Rough figures, taken from calculations and perturbed at random

[approximate hybrid DFT (HSE06)] beta-Ga2O3 (C2/m), Al on Ga's site next to Mg on Ga's site: binding energy (positive if they attract) (Al_Ga(0) + Mg_Ga(-1) → Al_Ga–Mg_Ga(-1)) = -0.01 eV
[approximate hybrid DFT (HSE06)] 4H-carborundum, magnesium–oxygen defect pair (Mg_Si–O_i): binding energy (positive if they attract) (Mg_Si(-2) + O_i(0) → Mg_Si–O_i(-2)) = 0.36 eV